Surrogate-model predictions for possibly hypothetical materials (not first-principles results)

| Crystal | Symmetry | Case | Functional | Remark | Result |
|---|---|---|---|---|---|
| amorphous Ba31Si7Se62 | - | - | ML-r2SCAN | a learned potential made the glass | static relative permittivity εr 14.4 |
| monoclinic NdFe₃SiIr₁₆ | P2₁/c, no. 14 | - | ML-r2SCAN | - | plasma energy ħω_p 2.42 eV |
| CaTb2S4 | I-42d | - | ML-r2SCAN | without LO-TO splitting | highest optical phonon frequency at Γ 308 1/cm |
| rhombohedral ordered MgS₀.₂Se₀.₈(011̄2) surface | R3m, no. 160 | - | ML-r²SCAN+rVV10 | - | surface formation energy 0.65 J/m^2 |
| Ta(110)/MoO₂(010) interface | - | - | ML-r²SCAN+rVV10 | this method failed a lab check | work of interfacial separation per unit area 3.75 J/m^2 |
| tetragonal Ca-Pd-Pt compound Ca₅Pd₂Pt | I4/mcm, no. 140 | - | ML-r2SCAN | - | formation energy -0.68 eV/atom |
| tetragonal La₈Co₇Ge₁₆Ru(101) surface | P4mm, no. 99 | - | ML-r2SCAN | - | vacuum work function 3.68 eV |
| BiGaSeS2 | Cmc21 | - | ML-r2SCAN | - | effective mass of electrons 0.37 m0 |
| BaY4GaRu2CN | Pmm2 | - | ML-r2SCAN | - | resistivity ρ at 300 K 50 uOhm cm |
| rhombohedral strontium indium zirconium oxide (SrIn₂ZrO₆) | R3̄, no. 148 | - | ML-HSE06 | - | predicted bandgap energy 4.56 eV |
| rhombohedral K₇CaGd₂B₁₅O₃₀ | R32, no. 155 | interstitial boron (Bᵢ) | ML-HSE06 | further charges may be stable | (+/0) defect level above the top of the valence band 4.16 eV |
| TiRh₃ deposited on Si(111), with Bi segregated at the interface | - | - | ML-r2SCAN | - | specific interfacial energy -0.61 J/m^2 |
| amorphous (SiO₂)₀.₅₈₉(SrO)₀.₃₅₈(B₂O₃)₀.₀₅₃ | - | - | ML-r2SCAN | a learned potential made the glass | static relative permittivity εr 7.35 |
| RbBaHgSb | P4/nmm | - | ML-r²SCAN+rVV10 | without LO-TO splitting | highest optical phonon frequency at Γ 121 1/cm |
| junction between β-(Al₀.₇₅In₀.₂₅)₂O₃ and β-(Al₀.₆₂₅Ga₀.₃₇₅)₂O₃, coherently strained to (010)-oriented β-Al₁.₅In₀.₂₅Ga₀.₂₅O₃ | - | - | an ML model of a dielectric-dependent hybrid with spin–orbit coupling | this method failed a lab check | conduction band offset ΔEc (positive if lower in β-Al₁.₅In₀.₅O₃) 0.59 eV |
| monoclinic La-Os-Cu compound LaOsCu₂ | P2₁/m, no. 11 | - | ML-r2SCAN | - | elastic shear modulus 30.6 GPa |
| hexagonal Cr₂SbN(101̄0) surface | P6₃/mmc, no. 194 | - | ML-PBEsol | - | vacuum work function 4.29 eV |
| orthorhombic barium metatantalate | Pbam, no. 55 | - | ML-HSE06 | - | static dielectric constant ε0 48.0 |
| RuIrSe4 | Cmmm | (010) surface | ML-RPBE | - | ΔE_ads(OH) at the RPBE level 0.72 eV |
| rhombohedral barium silver protactinium sulfide (Ba₃AgPaS₆) | R3̄c, no. 167 | (011̄2) facet, from the bulk band edges | ML-r²SCAN+rVV10 | - | ionization potential (IP) 4.09 eV |
| Pt(111)/N-terminated Ti₃AlN(001) interface | - | - | ML-r²SCAN+rVV10 | this method failed a lab check | work of interfacial separation per unit area 4.47 J/m^2 |
| Zn3In8HgTe4P8 | Cc | - | ML-r²SCAN+rVV10 | - | elastic shear modulus 28.1 GPa |
| hexagonal titanium tin carbide (Ti₃SnC₂) | P6₃/mmc, no. 194 | (101̄0) facet | ML-r2SCAN | - | vacuum work function 3.92 eV |
| CaCu2O3 | Pmma | (111) surface, from the bulk band edges | ML-HSE06 | - | ionization potential (IP) 5.64 eV |
| amorphous Ta65Mg35 oxide | - | - | ML-r2SCAN | a learned potential made the glass | static relative permittivity εr 16.2 |
| triclinic hafnium oxide (Hf₅O₈) | P1, no. 1 | - | ML-r²SCAN+U | - | bulk elastic modulus 193 GPa |
| cubic scandium aluminum arsenide (Sc₂Al₂As₃) | I4̄3d, no. 220 | (211) facet | an ML model of the study of adsorption in HSE06 (starting from r²SCAN's structures) | - | OH adsorption energy (HSE06) -2.02 eV |
| junction between KNbO₃ and SrZrO₃, coherently strained to (001)-oriented SrTiO₃ | - | - | an ML model of a dielectric-dependent hybrid with spin–orbit coupling | this method failed a lab check | valence band offset ΔEv (positive if lower in SrZrO₃) 0.34 eV |
| tetragonal ordered Zn₀.₇₅Hg₀.₂₅Te | I4̄2m, no. 121 | temperature: 300 | ML-r2SCAN | - | average lattice thermal conductivity κL at room temperature without isotope scattering (Boltzmann transport equation, r2SCAN) 3.01 W/m-K |
| monoclinic magnesium palladium phosphide (MgPd₅P₂) | C2, no. 5 | - | ML-PBEsol | - | elastic shear modulus 35.4 GPa |
| monoclinic ZrGe₂O₆ | C2/c, no. 15 | - | ML-r2SCAN | - | mh 3.8 m0 |
| half-Heusler LiAlGe(110)/tetragonal PrOBr(001) junction | - | - | ML-r²SCAN+rVV10 with HSE06 band edges | 4f levels left out | valence band offset ΔEv (positive if lower in PrOBr) 4.11 eV |